Calculated results with some random noise added

- polar orthorhombic HfO2, Zr-on-Hf substitution paired with C substituting for O at nearest-neighbour distance: approximate HSE06 ε(+3/+1) referenced to the valence band edge 2.79 eV
- diamond cubic Si, one C atom in place of a host Si atom next to H at an interstitial site: approximate HSE06 ε(0/-1) referenced to the valence band edge 1.36 eV
- θ-Al2O3 (space group C2/m), nearest-neighbour pair of substitutional Hf on the Al site and a single N atom replacing O: approximate HSE06 0/-1 charge-state transition energy above the VBM 5.88 eV